Calculated results with some random noise added

approximate r2SCAN run on rock-salt ZrN, Sn substituting Zr and migrating via a Zr vacancy finished: migration enthalpy (in all three dimensions) = 3.7 eV
approximate r2SCAN run on Si, interstitial Li atoms in the +1 charge state, diamond-cubic finished: migration barrier (in all three dimensions) = 0.74 eV
approximate HSE06 run on bulk hexagonal BN, Au atom at an interstitial site, q = +1 finished: diffusion barrier (within the (0 0 1) plane) = 0.18 eV
approximate HSE06 run on SnO2 in P42/mnm, Cl hopping via vacancies, rutile, on O's site, paired with a vacancy of O, charge +3 finished: rate-limiting migration barrier (in all three dimensions) = 2.1 eV
approximate r2SCAN run on litharge-type SnO, mobile interstitial W in charge state +3, unpaired electrons: 1 (remark: r2SCAN's barrier changed by +0.41 eV from the smaller supercell to the larger, so it may not be converged in the cell's size) finished: migration barrier (within the (0 0 1) plane) = 2 eV
approximate r2SCAN run on Si2N2O, F_int [-1], orthorhombic finished: migration barrier (along [0 0 1]) = 1.2 eV
approximate HSE06 run on tetragonal SrTiO3, Mo atom at an interstitial site [+6] (remark: In r2SCAN a form with the displaced host atom further from the guest, or the host further rearranged, lies up to 0.1 eV below the lowest compact form) finished: diffusion barrier (in all three dimensions) = 2.88 eV
approximate r2SCAN run on 3C-SiC, +1 state of vacancy-assisted Sn on Si sites (with V_Si), unpaired electrons: 1 finished: migration enthalpy (in all three dimensions) = 7.85 eV
approximate r2SCAN run on Ge in Fd-3m, cobalt migration by the interstitial mechanism, diamond-cubic, charge +1, unpaired electrons: 2 (remark: The search reached its limit of time before it had tried every likely hop, so a lower path is likelier than usual) finished: rate-limiting migration barrier (in all three dimensions) = 0.43 eV
approximate HSE06 run on GeO2 in P3121, Mn migration by the interstitial mechanism, α-quartz, charge +2, unpaired electrons: 5 finished: migration enthalpy (along [0 0 1]) = 0.1 eV
approximate r2SCAN run on ZnTe, Si substituting Zn and migrating via a Zn vacancy carrying total charge 0, zinc-blende finished: hopping barrier for long-range diffusion (in all three dimensions) = 1.84 eV
approximate HSE06 run on diamond, Zn interstitial in charge state 0 (remark: At the lowest form the closed shell isn't the lowest electronic state; In r2SCAN, at the lowest form, the triplet lies only -0.04 eV from the closed shell before it relaxes, and no path was calculated in it) finished: hopping barrier for long-range diffusion (along [1 0 -1]) = 1.4 eV
approximate r2SCAN run on fcc Rh, Ni_Rh-V_Rh pair finished: kinetic barrier to long-range diffusion (in all three dimensions) = 1.67 eV
approximate r2SCAN run on Al2O3 in C2/m, Fe_Al–V_Al pair with charge -3, θ-phase, unpaired electrons: 5 finished: long-range migration barrier (along [0 1 0]) = 2.28 eV
approximate DFT-r2SCAN run on rocksalt TiN, vacancy-mediated vanadium diffusion on the Ti sublattice finished: migration barrier in all three dimensions = 3.83 eV
approximate r2SCAN run on rock-salt MgO, Cl_O bound to a nearest-neighbour O vacancy [+3] finished: activation energy for migration (in all three dimensions) = 2.09 eV
approximate r2SCAN run on La2O3 in P-3m1, +2 state of interstitial S atoms, hexagonal finished: diffusion barrier (within the (0 0 1) plane) = 1.5 eV
approximate r2SCAN run on rock-salt TaC, Ti substituting Ta and migrating via a Ta vacancy (remark: The lowest form has the vacancy as far from the guest as the definition allows, so they may repel, and be kept together only by the definition) finished: migration barrier (in all three dimensions) = 5.5 eV
approximate r2SCAN run on bulk 2H-MoS2, Al_int in the +1 charge state finished: kinetic barrier to long-range diffusion (within the (0 0 1) plane) = 1.57 eV
approximate r2SCAN run on AlN in P63mc, Si on interstitial sites in the 0 charge state, wurtzite finished: migration energy (within the (0 0 1) plane) = 0.51 eV
approximate r2SCAN run on GaP, diffusing Be interstitials in the +2 charge state, zinc-blende finished: long-range migration barrier (in all three dimensions) = 0.96 eV
approximate r2SCAN run on SiGe in F-43m, Co migration by the interstitial mechanism, ordered zinc-blende, charge 0, unpaired electrons: 1 (remark: The lowest form's or the saddle's largest moves, in the smaller cell and then in HSE06, add up to over 0.8 Å, so HSE06's value is less sure; In HSE06 the form with 3 unpaired electrons is 0.11 eV lower, and its own barrier is 0.89 eV) finished: migration barrier (in all three dimensions) = 0.37 eV
approximate r2SCAN run on Cu in Fm-3m, Mg_Cu–V_Cu pair, fcc finished: migration barrier (in all three dimensions) = 1.28 eV
approximate HSE06 run on HfO2 in P21/c, Al migration by the interstitial mechanism, monoclinic, charge +3 finished: migration barrier (within the (1 0 0) plane) = 2.21 eV